At the ML model of a learned potential level, amorphous Se42La37Al14Ta7 oxide shows a density of 4.9 g/cm³. According to ML-r2SCAN meta-GGA, Ba2Si2Sn5O12 [Pbam] (remark: without LO-TO splitting) has a highest optical phonon frequency at Γ of 985 1/cm. According to ML-r2SCAN+rVV10, La5P4Te [Immm] has a plasma frequency of 2.8 eV. According to ML-r2SCAN meta-GGA, NbZr6N8 [Cm] has a shear modulus of 150 GPa.